Rough figures, taken from calculations and perturbed at random.

Density functional theory with approximate r²SCAN+rVV10 puts the unrelaxed separation energy per unit area for the Rh(100)–single-layer arsenene interface (remark: the sheet didn't stay whole) at about 2.07 J m-2.
For a system consisting of crystalline HfMoN2 on top of a-HfO2, interfacial oxygen 2 nm⁻² (remark: a learned potential made the glass), the approximate DFT-r2SCAN unrelaxed interfacial separation energy per unit area is about 4.7 J m-2.
Within the approximate DFT-r2SCAN approximation, the unrelaxed interfacial separation energy per unit area for Al3Co on top of a-ZrO2 (remark: a learned potential made the glass) takes the value about 2.23 J m-2.
Note on monolayer MoTe2 on Al(100): unrelaxed separation energy per unit area with approximate r²SCAN+rVV10 is 0.57 J m-2.
The predicted unrelaxed interfacial separation energy per unit area for Zr3Al on amorphous HfSiO4 (remark: a learned potential made the glass), using approximate DFT-r2SCAN, is 2.69 J m-2.
The entry for crystalline W3TaN4 on top of a-HfO2, interfacial oxygen 2 nm⁻² (remark: a learned potential made the glass) records the approximate DFT-r2SCAN unrelaxed interfacial separation energy per unit area as about 2.2 J m-2.
[approximate DFT-r2SCAN] The unrelaxed interfacial separation energy per unit area for crystalline Nb3Ru on amorphous HfO2 with 2 O/nm² between them (remark: a learned potential made the glass) is about 2.9 J m-2.
In the case of Au3Zn on top of a-HfO2 (remark: a learned potential made the glass), the unrelaxed interfacial separation energy per unit area from approximate DFT-r2SCAN is 0.9 J m-2.
The short answer is that the approximate DFT-r2SCAN unrelaxed interfacial separation energy per unit area for crystalline Ir3Ti on top of a-HfO2, interfacial oxygen 4.5 nm⁻² (remark: a learned potential made the glass) is 2.43 J m-2.
For a system consisting of monolayer MoS2 on Cr(100) (remark: the sheet didn't stay whole), the approximate r²SCAN+rVV10 unrelaxed separation energy per unit area is about 3.17 J m-2.
Note that the approximate DFT-r2SCAN unrelaxed interfacial separation energy per unit area for Pb3Ta on top of a-SiO2 (remark: a learned potential made the glass) is about 0.5 J m-2.
Approximate r²SCAN+rVV10 unrelaxed separation energy per unit area for monolayer SnSe on Bi(0001): about 0.79 J m-2.
